ML-DD-RSH-CAM gives a Ta antisite on the Mg site in TaMg2N3 in Cmc21 (remark: further charges may be stable) a donor level (+/0) above Ev of 4.0 eV.
ML-HSE06 gives an interstitial H atom in SbOF3 in P21/c (remark: further charges may be stable) a donor level (+/0) above Ev of 4.3 eV.
ML-r2SCAN with HSE06 band edges predicts that the B vacancy in ZnBON in Pca21 (remark: further charges may be stable) has a donor level (+/0) above Ev of 1.5 eV.
ML-DD-RSH-CAM predicts that a Ra antisite on the Zn site in RaZn2P2O8 in P21/c (remark: further charges may be stable) has a donor level (+/0) above Ev of 2.3 eV.
ML-r2SCAN with HSE06 band edges gives Cu on the Mo site in Mo3Mg2O8 in P63mc (remark: further charges may be stable) a donor level (+/0) above Ev of 0.9 eV.
ML-DD-RSH-CAM gives vanadium on the Cr site in CrCa3N4 in P2/c (remark: further charges may be stable) a donor level (+/0) above Ev of 0.8 eV.
ML-r2SCAN+rVV10 with HSE06 band edges gives Mg on the In site in ordered In0.2Al0.8Sb in Imm2 (remark: further charges may be stable) a donor level (+/0) above Ev of 0.0 eV.
ML-r2SCAN with HSE06 band edges gives interstitial Sr in SrIF in P4/nmm (remark: further charges may be stable) a donor level (+/0) above Ev of 4.6 eV.
ML-r2SCAN with HSE06 band edges gives P on Si's site in MnAlSi in I4mm (remark: further charges may be stable) a donor level (+/0) above Ev of 1.7 eV.
ML-r2SCAN with HSE06 band edges gives interstitial Ge in LiGe3N4 in Pbca (remark: further charges may be stable) a donor level (+/0) above Ev of 2.8 eV.
ML-r2SCAN with HSE06 band edges predicts that La on the Sr site in Sr4Ba3O7 in Immm (remark: further charges may be stable) has a donor level (+/0) above Ev of 3.9 eV.
ML-HSE06 gives C on H's site in C16H16S2 in P21/c (remark: further charges may be stable) a donor level (+/0) above Ev of 0.9 eV.
ML-HSE06 predicts that an interstitial H atom in Hf3N4 in I-43d (remark: further charges may be stable) has a donor level (+/0) above Ev of 1.9 eV.
ML-r2SCAN with HSE06 band edges gives a Mg antisite on the Li site in GaMg2LiSe4 in I-42m (remark: further charges may be stable) a donor level (+/0) above Ev of 3.3 eV.
ML-HSE06 gives an interstitial H atom in alphaII-VO5P (remark: further charges may be stable) a donor level (+/0) above Ev of 1.8 eV.
ML-r2SCAN with HSE06 band edges predicts that Al on the Ti site in tetragonal TiMg2O4 (remark: further charges may be stable) has a donor level (+/0) above Ev of 1.0 eV.
ML-HSE06 gives La on the Ca site in ScCa2Ba4Sb4As in P4mm (remark: further charges may be stable) a donor level (+/0) above Ev of 1.2 eV.
ML-r2SCAN+rVV10 with HSE06 band edges gives O on the Se site in InAgP2Se6 in P-31c (remark: further charges may be stable) a donor level (+/0) above Ev of 0.1 eV.
ML-r2SCAN with HSE06 band edges predicts that Sb on the Sn site in SnZn2O4 in Imma (remark: further charges may be stable) has a donor level (+/0) above Ev of 2.8 eV.
ML-HSE06 predicts that F on the Se site in PtSe in P42/mbc (remark: further charges may be stable) has a donor level (+/0) above Ev of 1.1 eV.
ML-r2SCAN with HSE06 band edges gives F vacancy in TlSbClF3 in P-1 (remark: further charges may be stable) a donor level (+/0) above Ev of 2.8 eV.
ML-DD-RSH-CAM predicts that Si on the Ga site in luzonite-type In0.25Ga0.75N (remark: further charges may be stable) has a donor level (+/0) above Ev of 2.4 eV.
ML-HSE06 gives N on the Si site in Mn2SiO5 in R-3 (remark: further charges may be stable) a donor level (+/0) above Ev of 1.0 eV.
ML-DD-RSH-CAM predicts that Sn on the In site in TaInO4 in P21/c (remark: further charges may be stable) has a donor level (+/0) above Ev of 5.0 eV.
ML-HSE06 gives Si on the Al site in Al4C3 in R-3m (remark: further charges may be stable) a donor level (+/0) above Ev of 2.2 eV.
ML-r2SCAN+rVV10 with HSE06 band edges predicts that Bi on As's site in Ca6Bi2AsP in P21/c (remark: further charges may be stable) has a donor level (+/0) above Ev of 0.1 eV.
ML-HSE06 predicts that Mn on Al's site in NaAlO2 in Pna21 (remark: further charges may be stable) has a donor level (+/0) above Ev of 1.9 eV.
ML-HSE06 predicts that As vacancy in K4BeAs2 in R-3m (remark: further charges may be stable) has a donor level (+/0) above Ev of 1.6 eV.
ML-r2SCAN with HSE06 band edges gives V vacancy in K3VS4 in Cm (remark: further charges may be stable) a donor level (+/0) above Ev of 1.5 eV.
ML-HSE06 gives the O vacancy in MoHf7Mg16O32 in C2/m (remark: further charges may be stable) a donor level (+/0) above Ev of 2.1 eV.
ML-r2SCAN+rVV10 with HSE06 band edges gives interstitial Se in ordered Cd0.8Hg0.2Se in I-4 (remark: further charges may be stable) a donor level (+/0) above Ev of 0.4 eV.
ML-HSE06 gives La on Ba's site in Ba3In2O6 in I4/mmm (remark: further charges may be stable) a donor level (+/0) above Ev of 2.1 eV.